Machine-learning estimates, not calculations

ML-predicted hybrid DFT (HSE06) predicts that interstitial C next to interstitial Li in monoclinic HfO2 in P21/c has an association energy (energy cost of separating the pair) for (C$_{i}$–Li$_{i}$)′′ from C$_{i}$′′′ + Li$_{i}^{•}$ of 1.52 eV.
ML-hybrid DFT (HSE06) gives the vacancy–Mg complex (V$_{As}$–Mg$_{Al}$) in cubic AlAs an association energy (energy cost of separating the pair) for (Mg$_{Al}$–V$_{As}$)′ from Mg$_{Al}$′ + V$_{As}^{×}$ of 0.88 eV.